Machine-learning estimates, not calculations

crystal  functional  remark  ideal work of separation (W_sep) [J/m^2]
platinum(001) coating on gallium nitride (11−20)  surrogate r²SCAN+rVV10  this method failed its lab check  2.56